Machine-learning estimates, not calculations

When an interstitial lithium atom paired with tantalum incorporated on the hafnium sublattice (Li(i)–Ta(Hf)) in monoclinic HfO2 is calculated with ML-predicted HSE, the binding energy (energy released on pairing) for neutral pair from neutral constituents is 0.82 eV.